W alloyed with Hf (T = 600 K) by ML-r2SCAN => Gibbs energy of GB segregation -0.66 eV
SnLi2Rb2O4 (P312) by ML-HSE06 => estimated band-gap energy 4.31 eV